Surrogate-model predictions for materials that may not exist.

We ran ML-r2SCAN+rVV10 on As₁₄H₁₄S₂ in P2₁/c and found that its hole effective mass is 2.1 m0.

We ran ML-r2SCAN on the (112) surface plane of TmCoAl₅ intermetallic in P4/mmm and found that its surface energy per unit area is 1.6 J/m².

When a vacant O site in Lu₂CrO₆ (lutetium chromium oxide) in P2₁2₁2₁ is calculated with ML-DD-RSH-CAM (remark: further charges may be stable), the ε(+/0) − E_v is 3.5 eV.

When the (010) surface plane of Bi₂MgO₆ (magnesium bismuthate) in Pbcn (from the bulk band edges) is calculated with ML-r2SCAN, the ionisation energy is 8.1 eV.

When BaAlSi₄O₃N₅ in Cmc2₁ is calculated with ML-r2SCAN, the hole effective mass is 2.7 m0.

We ran ML-r2SCAN+rVV10 on BiH₆IO₁₂ in R-3 and found that its formation energy from the elements is -0.8 eV/atom.

When the (100) surface of BiNiO(AsO4) in P-1 (from the bulk band edges) is calculated with ML-r2SCAN+U, the ionisation energy is 6.0 eV.

We ran ML-r2SCAN+rVV10 on amorphous Si56B35Y9 oxide (remark: a learned potential made the glass) and found that its formation energy E_f is -2.9 eV/atom.

We ran ML-r2SCAN, quasi-harmonic to first order on TaMo₄Si (tantalum molybdenum silicide) in P4₂/mmc and found that its r²SCAN orientation-averaged coefficient of linear thermal expansion at 300 K is 6 ppm/K.

We ran ML-HSE06 + spin-orbit coupling on the In₀.₅Al₀.₃₁₂₅Ga₀.₁₈₇₅As/In₀.₅Ga₀.₅As heterojunction, coherently strained to (001)-oriented InP (remark: this method failed a lab check) and found that its conduction band lineup (In₀.₅Ga₀.₅As measured from In₀.₅Al₀.₃₁₂₅Ga₀.₁₈₇₅As) is -0.3 eV.

When CaAu₂S₄ (calcium gold sulfide) in Cccm is calculated with ML-r2SCAN (remark: without LO-TO splitting), the highest Γ-point phonon frequency is 382 1/cm.

We ran ML-HSE06 on Te on Sb's site in CaSb2O6 in P-31m (remark: further charges may be stable) and found that its ε(0/−) − E_v is 4.2 eV.

When TiGe₂O₆ in C2/m is calculated with ML-HSE06, the electronic dielectric constant is 4.2.

We ran ML-r2SCAN+rVV10, averaged at 300 K on Ra₂PoO₄ in I4/mmm and found that its avg. m_h* is 0.23 m0.

When Ir2Si on β-Ga2O3(001) is calculated with ML-r2SCAN with HSE06 band edges (remark: this method failed a lab check), the n-type Schottky barrier height is 0.5 eV.

We ran ML-r2SCAN+rVV10 with HSE06 band edges on Ni₂Ge(001) on top of RbTmS₂(10-14) (remark: this method failed a lab check; 4f levels left out) and found that its n-type Schottky barrier height is 1.1 eV.

When amorphous Al-Pb-Zr-O (cation ratio Al:Pb:Zr = 42:34:24) is calculated with ML-r2SCAN (remark: a learned potential made the glass), the static dielectric constant is 16.

When MgBe3FeB in R3m is calculated with ML-PBEsol, the ρ(300 K) is 32 μΩ-cm.

When a neutral vacant O site in Cu₁₂Si₂As₉PbO₃₆ in P2/m (O-rich conditions) is calculated with ML-r2SCAN, the energy of formation is 1.7 eV.

We ran ML-r2SCAN+rVV10 with HSE06 band edges on ScAl₃(111) on top of CuBSe₂(110) (remark: this method failed a lab check) and found that its n-type Schottky barrier height is 1.3 eV.

When CsRbHfO₃ (cesium rubidium hafnium oxide) in Pnma is calculated with ML-r2SCAN, quasi-harmonic to first order, the r²SCAN orientation-averaged coefficient of linear thermal expansion at 300 K is 16 ppm/K.

We ran ML-r2SCAN on BiUHf₂O₈ (bismuth uranium hafnium oxide) in P2₁/c and found that its K_0 is 152 GPa.

When amorphous Hf67Ti26W7 oxide is calculated with ML-r2SCAN with HSE06's shift (remark: a learned potential made the glass; this method failed a lab check), the estimated optical band gap (Tauc) is 4.1 eV.

When Sr₄Cd₃Bi₈O₂₃ (strontium cadmium bismuth oxide) in I4/m is calculated with ML-r2SCAN, the modulus of elasticity in shear is 46 GPa.

We ran ML-r2SCAN with HSE06's shift on amorphous lead-gallium-silicon-sulfur (58 at.% Pb, 4 at.% Ga, 11 at.% Si and 27 at.% S) (remark: a learned potential made the glass; this method failed a lab check) and found that its estimated optical band gap (Tauc) is 0.9 eV.

We ran ML-r2SCAN on a learned potential's paths on Zn vacancy (Va_Zn) diffusion in ZnPdScN (zinc palladium scandium nitride) in P4/nmm (path: the easiest) and found that its barrier height for migration is 0.6 eV.

When Cs2PrMnCdH9 in P-3m1 is calculated with ML-r2SCAN, the hole effective mass is 7 m0.

When ThH₂S in Pmmn is calculated with ML-r2SCAN, averaged at 300 K, over all directions, the avg. m_h* is 0.6 m0.

We ran ML-r2SCAN+rVV10 with HSE06 band edges on RhTe₂/ML WSSe (S side down) (remark: this method failed a lab check) and found that its n-type Schottky barrier height is 0.9 eV.

When amorphous Al-Mg-Si-O (cation ratio Al:Mg:Si = 52:36:12) is calculated with ML-r2SCAN (remark: a learned potential made the glass), the estimated gap with tail states is 3.9 eV.

We ran ML-r2SCAN with HSE06 band edges on Mg on As's site in Sr2Zn2As3 in C2/m (in the growth that favours it most) (remark: further charges may be stable) and found that its formation energy (E_F = E_g/2) is 2.3 eV.

When amorphous Si-Sr-Y-O (cation ratio Si:Sr:Y = 49:39:12) is calculated with an ML model of a learned potential, the mass per unit volume is 3.6 g/cm³.